compound & symmetry & method & result \\
\hline
MgZnSe2 & R3m & ML-r2SCAN and r2SCAN+rVV10 & high-frequency dielectric constant 5.25 \\
Li4RaAs2 & P63mc & ML-r2SCANh & high-frequency dielectric constant 7.05 \\
Bi2YInO6 & R3 & ML-HSE & high-frequency dielectric constant 4.88 \\
Na2HfTeO6 & No. 148 & ML-r2SCANh & high-frequency dielectric constant 3.47 \\
BiPS3 & No. 33 & ML-r²SCAN & optical dielectric constant calculated with r2SCAN 8.4 \\
Zn2AsCl & No. 166 & ML-r²SCAN & optical dielectric constant calculated with r2SCAN 6.15 \\
Ge(SO3)2 & P2 & ML-r2SCANh & high-frequency dielectric constant 2.83 \\
BaBi(SeO3)2F & No. 36 & ML-HSE & high-frequency dielectric constant 3.51 \\
CaMgO2 & No. 123 & ML-r²SCAN & optical dielectric constant calculated with r2SCAN 3.46 \\
CrF2 & No. 12 & ML-r2SCAN+U+rVV10 and HSE06 & high-frequency dielectric constant 2.39 \\
Li2Ca2Mg5MnSn2Te11 & No. 1 & ML-r2SCAN and r2SCAN+rVV10 & high-frequency dielectric constant 7.03 \\
ordered AlSb0.8P0.2 & No. 5 & ML-r²SCAN & optical dielectric constant calculated with r2SCAN 9.7 \\
YBi2O4Cl & No. 123 & ML-r²SCAN & high-frequency dielectric constant 5.07 \\
C10H10O3 & No. 2 & ML-r²SCAN & high-frequency dielectric constant 2.91 \\
P2O5 & No. 62 & ML-r²SCAN & optical dielectric constant calculated with r2SCAN 2.56 \\
Be3SeO2 & Cmc21 & ML-r²SCAN & optical dielectric constant calculated with r2SCAN 3.98 \\
Au2HfO3 & No. 59 & ML-r2SCAN+U & high-frequency dielectric constant 6.73 \\
Rb3KAg2As2 & No. 2 & ML-r2SCAN+rVV10 and HSE06 & high-frequency dielectric constant 5.95 \\
CaEu2Sc2O7 & No. 136 & ML-HSE & high-frequency dielectric constant 3.99 \\
GaRuO3 & No. 14 & ML-r2SCANh & high-frequency dielectric constant 7.62 \\
K3OCl & No. 62 & ML-HSE & high-frequency dielectric constant 2.48 \\
ScCrMoO6 & No. 176 & ML-HSE & high-frequency dielectric constant 4.48 \\
LaMgGaTe4 & I-4 & ML-r²SCAN & optical dielectric constant calculated with r2SCAN 8.9 \\
CaGaGeH & No. 156 & ML-r²SCAN & optical dielectric constant calculated with r2SCAN 14.0 \\
Cs3AlP2 & P21/c & ML-r2SCAN and r2SCAN+rVV10 & high-frequency dielectric constant 5.09 \\
CdZnSi2As4 & I-4 & ML-r²SCAN & high-frequency dielectric constant 11.2 \\
BaLaMnNbO6 & No. 9 & ML-HSE06, on the structure from r2SCAN+U & high-frequency dielectric constant 4.56 \\
Ag3RhBr6 & No. 12 & ML-HSE & high-frequency dielectric constant 4.73 \\
BaSrTl2V2O4F16 & C2 & ML-r2SCAN and r2SCAN+rVV10 & high-frequency dielectric constant 2.61 \\
HgAl2F6 & Fd-3m & ML-r²SCAN & optical dielectric constant calculated with r2SCAN 2.49 \\
RbVFe3BiN6 & No. 4 & ML-r²SCAN & optical dielectric constant calculated with r2SCAN 9.7 \\
CaV2O5 & No. 15 & ML-r2SCAN+U and HSE06 & high-frequency dielectric constant 4.20 \\